Surrogate-model predictions for real and hypothetical materials (not calculations)

According to an ML model of a dielectric-dependent hybrid + SOC, the PbTiO3/KNbO3 interface grown on PrScO3(001) (remark: this method failed a lab check) has a barrier height for electrons going from the first layer to the second layer of -0.39 eV. At the ML-r²SCAN level, BP(001) contacted by PtIn2 shows an interfacial energy per unit area (γ_int) of 1.23 J/m2. According to ML-HSE, Ni6Ge2C (P4/mmm, #123) has a predicted band gap Eg of 0.00 eV. According to ML-HSE06 + SOC, the GaAs/Ga0.625In0.375As interface grown on GaP(001) (remark: this method failed a lab check) has a barrier height for electrons going from the first layer to the second layer of -0.40 eV. At the ML-r2SCAN+rVV10 level, the (1 0 -1) Pr3BiTe2 surface (C2/c, #15) shows a surface energy γ of 0.60 J/m2. According to ML-r²SCAN, Sc4Ta3V2Zn6Ir25 (I-4m2, #119) has a bulk resistivity at room temperature of 32.1 uOhm cm. According to ML-r2SCAN+D3, amorphous Si–As–Se (38 at.% Si, 11 at.% As and 51 at.% Se) (remark: a learned potential made the glass) has a predicted band gap (tail states excluded) of 2.06 eV. According to ML-r²SCAN, Sr3LuGaIrO7 (Cmcm, #63) has a predicted band gap Eg of 0.14 eV. According to ML-r2SCAN with hybrid band edges, Si with a SiN0.8O0.8 overlayer (remark: a learned potential made the glass; this method failed a lab check) has an electron tunneling barrier of 2.35 eV. At the ML-HSE06 + SOC level, Al0.75Ga0.25As0.8125P0.1875/GaAs on GaAs(001) (remark: this method failed a lab check) shows a barrier height for holes going from the first layer to the second layer of -0.51 eV. According to ML-r²SCAN, GaCuW2O8 (P-1, #2) has an effective mass of a hole (m*h) of 5.1 m_e. According to ML-r2SCAN with HSE06 band edges, O-site C in Al4SnO7 (Pmn21, #31) (optimal growth conditions for forming the defect) (remark: further charges may be stable) has a defect formation energy at mid-gap of 4.82 eV. According to ML-r2SCAN+rVV10, an Y(0001) coating on MoC(10−11) (remark: this method failed a lab check) has a work of separation of 3.37 J/m2. At the ML-r²SCAN level, Y2TiAl2Ge (P4/mmm, #123) shows an incompressibility of 82 GPa. At the ML-r²SCAN level, amorphous Ni–B (65 at.% Ni and 35 at.% B) (remark: a learned potential made the glass) shows a dens. of 7.87 g/cc. At the ML-r²SCAN level, amorphous Ta60Si27Sc13 oxide (remark: a learned potential made the glass) shows an ε(0) of 12.7. According to ML-r2SCAN+rVV10 with HSE06 band edges, S-site F in ZrS3 (Cmcm, #63) (remark: further charges may be stable) has a (0/+) defect level above the top of the valence band of 1.65 eV. According to ML-HSE06 + SOC, the In0.3125Al0.4375Ga0.25As0.625Sb0.375/Ga0.8125In0.1875Sb interface grown on InP(110) (remark: this method failed a lab check) has a barrier height for holes going from the first layer to the second layer of -0.77 eV. At the ML-r²SCAN level, the (110) surface of Sc2ZrFeC4 (Immm) shows an energy of adsorption of CO (r²SCAN meta-GGA) of -2.16 eV. At the ML-r²SCAN level, CsNbO2F2 (Pc) shows a predicted band gap Eg of 3.20 eV. According to ML-HSE06 + SOC, In0.1875Al0.25Ga0.5625As/In0.1875Al0.8125P on GaAs(001) (remark: this method failed a lab check) has a barrier height for electrons going from the first layer to the second layer of -0.21 eV. At the ML model of a dielectric-dependent hybrid + SOC level, Ba0.5Pb0.5Hf0.5Ti0.5O3/NaNbO3 on KTa0.75Nb0.25O3(001) (remark: this method failed a lab check) shows a barrier height for electrons going from the first layer to the second layer of -0.99 eV. At the ML-r2SCANh level, AgSbTe (Pnma, #62) shows a predicted band gap Eg of 0.38 eV. According to ML-r²SCAN, Hf4Mg4Zn7In (P6mm, #183) has an incompressibility of 92 GPa.